Estimated by a model fitted to DFT

formula, method, remark, work of interfacial separation [J m⁻²]
fcc Cu(100) on top of orthorhombic Rb2Se3(010), ML-predicted r²SCAN+rVV10, this method failed a lab check: work of separation, 1
fcc Ag(100) on top of orthorhombic LiC(101), ML-predicted r²SCAN+rVV10, this method failed a lab check: work of separation, 0.6